Output of a DFT surrogate for materials that may not exist (not calculations):

cubic RuAl(110)/trigonal TiSe2(0001) stack by ML-r²SCAN+rVV10 with HSE06 band edges (remark: this method failed a lab check) => n-type Schottky barrier height 0.20 eV
monoclinic TaAs2(100)/cubic Ca3PN(100) stack, fit 3 by ML-r²SCAN+rVV10 with HSE06 band edges (remark: this method failed a lab check) => n-type Schottky barrier height 1.26 eV
monoclinic Hf2Te(100)/orthorhombic AlGaN2(010) [wurtzite (10-10)] stack by ML-r²SCAN+rVV10 with HSE06 band edges (remark: this method failed a lab check) => n-type Schottky barrier height 1.68 eV
Fm-3m Ag(100) on Fm-3m Cs2ZrCl6(111) by ML-r²SCAN+rVV10 with HSE06 band edges (remark: this method failed a lab check) => n-type Schottky barrier height 0.79 eV
tetragonal NbIr(110)/orthorhombic AgCd2GaS4(100) stack by ML-r²SCAN+rVV10 with HSE06 band edges (remark: this method failed a lab check) => n-type Schottky barrier height 0.34 eV
cubic YIr2(111)/rhombohedral Ga2O3(0001) stack by ML-r²SCAN+rVV10 with HSE06 band edges (remark: this method failed a lab check) => n-type Schottky barrier height 0.53 eV
P42/mnm IrO2(110) on P3121 Se(10-10) by ML-r²SCAN+rVV10 with HSE06 band edges (remark: this method failed a lab check) => n-type Schottky barrier height 0.91 eV
rhombohedral Pt2Te3(0001)/cubic CdTe(110) stack by ML-r²SCAN+rVV10 with HSE06 band edges (remark: this method failed a lab check) => n-type Schottky barrier height 0.46 eV
hexagonal Co(0001)/cubic Na2Te(110) stack by ML-r²SCAN+rVV10 with HSE06 band edges (remark: this method failed a lab check) => n-type Schottky barrier height 0.32 eV
P63/mmc Cr2AlC(0001) on Pbcm TlF(001), fit 2 by ML-r²SCAN+rVV10 with HSE06 band edges (remark: this method failed a lab check) => n-type Schottky barrier height 0.95 eV
cubic Cu(111)/cubic GaAs(100) stack by ML-r²SCAN+rVV10 with HSE06 band edges (remark: this method failed a lab check) => n-type Schottky barrier height 0.98 eV
hexagonal Cd(0001)/tetragonal Zn3P2(100) stack by ML-r²SCAN+rVV10 with HSE06 band edges (remark: this method failed a lab check) => n-type Schottky barrier height 0.88 eV
hexagonal MoC(10-10)/rhombohedral KLaO2(10-14) stack, fit 2 by ML-r²SCAN+rVV10 with HSE06 band edges (remark: this method failed a lab check) => n-type Schottky barrier height 3.43 eV
W(110) [Im-3m]/cubic MgO(100) stack by ML-r²SCAN+rVV10 with HSE06 band edges (remark: this method failed a lab check) => n-type Schottky barrier height 3.21 eV
Im-3m Nb(110) on P-3m1 La2O2Se(0001) by ML-r²SCAN+rVV10 with HSE06 band edges (remark: this method failed a lab check) => n-type Schottky barrier height 0.71 eV
hexagonal MgB2(10-10)/orthorhombic Ca2SiO4(010) stack, fit 2 by ML-r²SCAN+rVV10 with HSE06 band edges (remark: this method failed a lab check) => n-type Schottky barrier height 1.74 eV
hexagonal Hf(10-10)/orthorhombic Ca2Sn(001) stack by ML-r²SCAN+rVV10 with HSE06 band edges (remark: this method failed a lab check) => n-type Schottky barrier height 0.37 eV
cubic AcH2(111)/cubic NaCl(110) stack by ML-r²SCAN+rVV10 with HSE06 band edges (remark: this method failed a lab check) => n-type Schottky barrier height 0.88 eV
rhombohedral Ni3Se2(01-12)/orthorhombic Zn2PN3(100) stack by ML-r²SCAN+rVV10 with HSE06 band edges (remark: this method failed a lab check) => n-type Schottky barrier height 2.58 eV
cubic RuAl(100)/monoclinic AlNbO4(110) stack by ML-r²SCAN+rVV10 with HSE06 band edges (remark: this method failed a lab check) => n-type Schottky barrier height 1.31 eV
Im-3m Ra(111) on I4/mmm KAgO(101) by ML-r²SCAN+rVV10 with HSE06 band edges (remark: this method failed a lab check) => n-type Schottky barrier height 0.21 eV
cubic ErSb(100)/hexagonal GdInO3(10-10) stack by ML-r²SCAN+rVV10 with HSE06 band edges (remark: this method failed a lab check; 4f levels left out) => n-type Schottky barrier height 0.22 eV
R-3m PtCoO2(11-20) on C2/m Al2O3(100) by ML-r²SCAN+rVV10 with HSE06 band edges (remark: this method failed a lab check) => n-type Schottky barrier height 3.34 eV
tetragonal Mo3B2(110)/orthorhombic Ag2GeS3(100) stack by ML-r²SCAN+rVV10 with HSE06 band edges (remark: this method failed a lab check) => n-type Schottky barrier height 0.67 eV
hexagonal Zr(10-10)/monoclinic Y2GeO5(20-1) stack by ML-r²SCAN+rVV10 with HSE06 band edges (remark: this method failed a lab check) => n-type Schottky barrier height 1.10 eV
P6/mmm ScB2(11-20) on R-3m RbSmSe2(10-14), fit 2 by ML-r²SCAN+rVV10 with HSE06 band edges (remark: this method failed a lab check; 4f levels left out) => n-type Schottky barrier height 0.60 eV
cubic Al(111)/tetragonal GaAsO4(100) stack by ML-r²SCAN+rVV10 with HSE06 band edges (remark: this method failed a lab check) => n-type Schottky barrier height 0.63 eV
cubic Cs(110)/rhombohedral YOF(0001) stack by ML-r²SCAN+rVV10 with HSE06 band edges (remark: this method failed a lab check) => n-type Schottky barrier height 0.71 eV
hexagonal Ta2AlC(0001)/tetragonal SnO2(100) stack by ML-r²SCAN+rVV10 with HSE06 band edges (remark: this method failed a lab check) => n-type Schottky barrier height -0.52 eV
trigonal SiTe2(0001)/cubic CaF2(111) stack by ML-r²SCAN+rVV10 with HSE06 band edges (remark: this method failed a lab check) => n-type Schottky barrier height 4.80 eV
cubic Ag(111)/rhombohedral CaPtF6(12-32) stack by ML-r²SCAN+rVV10 with HSE06 band edges (remark: this method failed a lab check) => n-type Schottky barrier height 1.07 eV
cubic HoRh(100)/cubic C(111) stack, fit 4 by ML-r²SCAN+rVV10 with HSE06 band edges (remark: this method failed a lab check; 4f levels left out) => n-type Schottky barrier height 4.12 eV